Compound  Symmetry  Method  Result
orthorhombic SrCaAuN(111)  #63  ML-DFT-r2SCAN  work function φ 2.9 eV
cubic AlMgPdSi  #216  ML-DFT-r2SCAN  bulk elastic modulus 109 GPa